Surrogate-model predictions

compound  space group  system  functional  result
α-aluminum oxide  -  Al-Mn pair ($\mathrm{Al_{i}}$–$\mathrm{Mn_{i}}$)  ML-HSE06  E$_b$ (energy cost of separating the pair) for ($\mathrm{Al_{i}}$-$\mathrm{Mn_{i}}$)$^{+3}$ from $\mathrm{Al_{i}}^{+3}$ + $\mathrm{Mn_{i}}^{0}$ 1.02 eV
polar orthorhombic hafnia  #29  Mn-Sr pair (MnHf–SrHf)  estimated HSE06  E$_b$ (energy cost of separating the pair) for Fermi level at the host's own trapped hole's level -0.59 eV
zinc-blende GaAs  F-43m  Te on As's site next to interstitial Cu  surrogate HSE06  E$_b$ (energy cost of separating the pair) for Fermi energy at the valence band edge -0.26 eV
zinc-blende SiGe  F-43m  C on Ge's site next to Ca on Ge's site, an ordered alloy  ML-estimated HSE06  E$_b$ (energy cost of separating the pair) for ($\mathrm{C_{Ge}}$-$\mathrm{Ca_{Ge}}$)$^{0}$ from $\mathrm{C_{Ge}}^{0}$ + $\mathrm{Ca_{Ge}}^{0}$ 0.8 eV
β-Ga2O3  C2/m  Hf on Ga's site next to interstitial Li  estimated HSE06  E$_b$ (energy cost of separating the pair) for ($\mathrm{Hf_{Ga}}$-$\mathrm{Li_{i}}$)$^{+2}$ from $\mathrm{Hf_{Ga}}^{+1}$ + $\mathrm{Li_{i}}^{+1}$ -0.39 eV
indium phosphide  -  I-N pair ($\mathrm{I_{P}}$–$\mathrm{N_{i}}$)  ML-predicted HSE06  E$_b$ (energy cost of separating the pair) for Fermi energy at the valence band edge -0.53 eV
zinc selenide  -  N-W pair (NSe–WZn)  ML-HSE06  E$_b$ (energy cost of separating the pair) for neutral pair from neutral constituents 2.47 eV
hexagonal BN  -  Sr dopant on a B site adjacent to a Zn dopant on a B site  ML-estimated HSE06  E$_b$ (energy cost of separating the pair) for ($\mathrm{Sr_{B}}$-$\mathrm{Zn_{B}}$)$^{0}$ from $\mathrm{Sr_{B}}^{0}$ + $\mathrm{Zn_{B}}^{0}$ 1.81 eV
gallium antimonide  -  Zn-Mn pair ($\mathrm{Zn_{Ga}}$–$\mathrm{Mn_{i}}$)  surrogate HSE06  E$_b$ (energy cost of separating the pair) for Fermi energy at the conduction band edge 0.18 eV
molybdenite (molybdenum disulphide)  #194  Ga-W pair (GaMo–WMo)  surrogate HSE06  E$_b$ (energy cost of separating the pair) for ($\mathrm{Ga_{Mo}}$-$\mathrm{W_{Mo}}$)$^{-3}$ from $\mathrm{Ga_{Mo}}^{-3}$ + $\mathrm{W_{Mo}}^{0}$ -0.18 eV
tetragonal hafnium silicate  #141  Cu-Mo pair (CuSi–MoHf)  estimated HSE06  E$_b$ (energy cost of separating the pair) for ($\mathrm{Cu_{Si}}$-$\mathrm{Mo_{Hf}}$)$^{-2}$ from $\mathrm{Cu_{Si}}^{-2}$ + $\mathrm{Mo_{Hf}}^{0}$ 1.07 eV
gallium nitride  -  Sn-N pair ($\mathrm{Sn_{Ga}}$–$\mathrm{N_{i}}$)  estimated HSE06  E$_b$ (energy cost of separating the pair) for ($\mathrm{Sn_{Ga}}$-$\mathrm{N_{i}}$)$^{+2}$ from $\mathrm{Sn_{Ga}}^{+1}$ + $\mathrm{N_{i}}^{+1}$ -0.98 eV
zircon (ZrSiO$_4$)  -  La-Ti pair (LaZr–TiZr)  surrogate HSE06  E$_b$ (energy cost of separating the pair) for ($\mathrm{La_{Zr}}$-$\mathrm{Ti_{Zr}}$)$^{-3}$ from $\mathrm{La_{Zr}}^{-1}$ + $\mathrm{Ti_{Zr}}^{-2}$ -0.46 eV
α-quartz SiO2  P3221  B on Si's site next to Lu on Si's site  ML-HSE06  E$_b$ (energy cost of separating the pair) for Fermi energy at the valence band edge 1.51 eV
4H-silicon carbide  -  Au-Be pair (AuC–BeSi)  ML-estimated HSE06  E$_b$ (energy cost of separating the pair) for ($\mathrm{Au_{C}}$-$\mathrm{Be_{Si}}$)$^{+1}$ from $\mathrm{Au_{C}}^{+1}$ + $\mathrm{Be_{Si}}^{0}$ 3.17 eV
CuAu-I ordered InGaAs2  P-4m2  vacancy of In next to interstitial Na, an ordered alloy  ML-predicted HSE06  E$_b$ (energy cost of separating the pair) for neutral pair from neutral constituents 1.18 eV
bixbyite In2O3  Ia-3  Cd on In's site next to Ge on In's site  ML-estimated HSE06  E$_b$ (energy cost of separating the pair) for ($\mathrm{Cd_{In}}$-$\mathrm{Ge_{In}}$)$^{0}$ from $\mathrm{Cd_{In}}^{-1}$ + $\mathrm{Ge_{In}}^{+1}$ 0.51 eV
diamond-cubic Ge  Fd-3m  interstitial H next to interstitial Li  estimated HSE06  E$_b$ (energy cost of separating the pair) for neutral pair from neutral constituents 1.44 eV
monoclinic HZO  #7  Sc-Y pair (ScZr–YZr), an ordered alloy  ML-predicted HSE06  E$_b$ (energy cost of separating the pair) for ($\mathrm{Sc_{Zr}}$-$\mathrm{Y_{Zr}}$)$^{+1}$ from $\mathrm{Sc_{Zr}}^{+1}$ + $\mathrm{Y_{Zr}}^{0}$ 0.96 eV
aluminum nitride  -  Hf-Be pair ($\mathrm{Hf_{Al}}$–$\mathrm{Be_{i}}$)  ML-predicted HSE06  E$_b$ (energy cost of separating the pair) for ($\mathrm{Hf_{Al}}$-$\mathrm{Be_{i}}$)$^{+3}$ from $\mathrm{Hf_{Al}}^{+1}$ + $\mathrm{Be_{i}}^{+2}$ -1.05 eV
aluminum arsenide  -  Cd-vacancy pair (CdAl–VAl)  estimated HSE06  E$_b$ (energy cost of separating the pair) for ($\mathrm{Cd_{Al}}$-$\mathrm{Vac_{Al}}$)$^{0}$ from $\mathrm{Cd_{Al}}^{-1}$ + $\mathrm{Vac_{Al}}^{+1}$ 0.64 eV
zinc oxide  -  Ca-F pair (CaZn–FO)  ML-predicted HSE06  E$_b$ (energy cost of separating the pair) for neutral pair from neutral constituents 0.21 eV
cubic boron arsenide  -  Ca-vacancy pair (CaB–VAs)  surrogate HSE06  E$_b$ (energy cost of separating the pair) for Fermi energy at the conduction band edge 1.78 eV
monoclinic IGZO  #10  Hf-vacancy pair (HfZn–VGa), an ordered alloy  ML-estimated HSE06  E$_b$ (energy cost of separating the pair) for ($\mathrm{Hf_{Zn}}$-$\mathrm{Vac_{Ga}}$)$^{-1}$ from $\mathrm{Hf_{Zn}}^{+2}$ + $\mathrm{Vac_{Ga}}^{-3}$ 2.37 eV
cubic Sc2O3  Ia-3  N on O's site next to interstitial F  ML-HSE06  E$_b$ (energy cost of separating the pair) for neutral pair from neutral constituents 1.95 eV
diamond cubic Si  Fd-3m  Ag on Si's site next to interstitial Mn  ML-predicted HSE06  E$_b$ (energy cost of separating the pair) for ($\mathrm{Ag_{Si}}$-$\mathrm{Mn_{i}}$)$^{-1}$ from $\mathrm{Ag_{Si}}^{-1}$ + $\mathrm{Mn_{i}}^{0}$ 1.85 eV
CaF2  Fm-3m  Si on Ca's site next to a vacancy of Ca  ML-estimated HSE06  E$_b$ (energy cost of separating the pair) for ($\mathrm{Si_{Ca}}$-$\mathrm{Vac_{Ca}}$)$^{+2}$ from $\mathrm{Si_{Ca}}^{+2}$ + $\mathrm{Vac_{Ca}}^{0}$ 0.81 eV
Si2N2O  Cmc21  Mn on Si's site next to Na on Si's site  ML-predicted HSE06  E$_b$ (energy cost of separating the pair) for ($\mathrm{Mn_{Si}}$-$\mathrm{Na_{Si}}$)$^{+2}$ from $\mathrm{Mn_{Si}}^{+1}$ + $\mathrm{Na_{Si}}^{+1}$ 0.28 eV
β-Si3N4  P63/m  Se on N's site next to interstitial Li  ML-predicted HSE06  E$_b$ (energy cost of separating the pair) for ($\mathrm{Se_{N}}$-$\mathrm{Li_{i}}$)$^{0}$ from $\mathrm{Se_{N}}^{-1}$ + $\mathrm{Li_{i}}^{+1}$ 1.65 eV
ceria (CeO2)  Fm-3m  Fe on Ce's site next to P on O's site  estimated HSE06  E$_b$ (energy cost of separating the pair) for ($\mathrm{Fe_{Ce}}$-$\mathrm{P_{O}}$)$^{-2}$ from $\mathrm{Fe_{Ce}}^{-1}$ + $\mathrm{P_{O}}^{-1}$ 1.28 eV
zinc telluride  -  vacancy-Mn pair ($\mathrm{Vac_{Te}}$–$\mathrm{Mn_{i}}$)  estimated HSE06  E$_b$ (energy cost of separating the pair) for ($\mathrm{Vac_{Te}}$-$\mathrm{Mn_{i}}$)$^{+3}$ from $\mathrm{Vac_{Te}}^{+2}$ + $\mathrm{Mn_{i}}^{+1}$ -0.2 eV
alpha-quartz germania  #152  Y-Zr pair (YGe–ZrGe)  estimated HSE06  E$_b$ (energy cost of separating the pair) for neutral pair from neutral constituents 0.45 eV